Estimates, from a fitted model

For each compound: ML-estimated transverse sound speed [km·s⁻¹]; ML-estimated shear modulus [GPa]; ML-estimated enthalpy of formation from the elements [eV atom⁻¹]; ML-estimated melting point T_m [kelvin]
Sr2V0.97Ti0.03RuO6 is 3.2 60 -2.5 1924
SrCu4Te10Ge2 is 1.7 16.0 -0.33 879
Ti2C is 4.2 79 -0.76 2515
Sr3Cr2Si3O12 is 4.1 83 -3.1 2138
Sr6Si6B2O21 is 3.8 54 -3.3 1859
Cu4GeP10 is 3.6 52 -0.18 1130
K3CeP2 is 2.2 12.6 -0.9 1186
Ir3C is 2.8 155 -0.01 2112
GaSiO3 is 3.9 61 -2.6 1503
BeGa2O4 is 4.4 107 -2.5 1906
GaTe3F is 1.7 14.8 -0.75 767
Ga6Re2O13 is 3.2 75 -2.0 1625
Ba0.92Sb6.18Sn5.82Ni4 is 2.4 45.1 -0.33 1074
Cd3CoBr2Cl6 is 1.6 10.7 -1.2 744
Pd3C is 2.1 46.0 0.04 1389
Zr3GeO2 [P6_3/mmc] is 3.5 85 -2.2 2247
Hf6Bi2Rh [P-62m] is 2.1 58 -0.51 2062
Zr1.12C0.294Si0.686P0.9 [F-43m] is 4.3 95 -1.1 1979
YIrSe [P2_13] is 2.1 40.6 -1.2 1963
As2Se5 is 1.5 10.1 -0.08 512
Ti2BSe is 4.1 95 -1.1 2109
Mg2Si0.44Ca0.506Ba0.044Bi0.01 is 3.5 26.1 -0.22 1040
Li3Zn4Ga3Si8O26 is 3.6 46.2 -2.7 1543
LuNb0.99Co0.01Sb is 2.3 48.2 -0.69 2011
Si0.9Rh0.1C1.017B0.015 is 6.5 142 -0.28 2285
Ag0.16Ge0.84 is 2.1 26.6 0.08 603
Zr0.95Ta0.05N0.935 is 4.6 160 -1.9 3294